Surrogate-model predictions

zinc-blende ZnSe, Mn atom at an interstitial site [+2] / ML-r2SCAN / migration enthalpy: 0.68 eV
monoclinic HfO2, mobile interstitial Ru [+1] / estimated r2SCAN / hopping barrier for long-range diffusion: 3.13 eV
monoclinic ZrO2, B interstitial carrying total charge -1 / ML-predicted HSE06 / kinetic barrier to long-range diffusion: 1.86 eV
zinc-blende GaP, W_Ga–V_Ga pair carrying total charge 0 / ML-predicted r2SCAN / migration barrier: 2.41 eV
Sc2O3 (Ia-3), fluorine migration by the interstitial mechanism, bixbyite, charge +1 / ML-predicted r2SCAN / long-range migration barrier: 2.28 eV
zinc-blende InP, diffusing He interstitials in the 0 charge state / estimated r2SCAN / hopping barrier for long-range diffusion: 0.87 eV
Al2O3, N(i), q = -1, corundum / surrogate r2SCAN / rate-limiting migration barrier: 1.8 eV
BeO (P63mc), Ta_Be + V_Be complex, q = +1, wurtzite / ML-HSE06 / rate-limiting migration barrier: 3.21 eV
3C-SiC, Sn_Si bound to a nearest-neighbour Si vacancy in the +2 charge state / ML-predicted r2SCAN / hopping barrier for long-range diffusion: 7.27 eV
YF3, -1 state of Sb_i, orthorhombic / ML-estimated r2SCAN / hopping barrier for long-range diffusion: 0.71 eV
rutile SnO2, Ge in interstitial configuration in charge state +4 / ML-r2SCAN / rate-limiting migration barrier: 0.45 eV
TiO2, interstitial Ta atom in the +5 charge state, anatase / ML-HSE06 / migration energy: 2.38 eV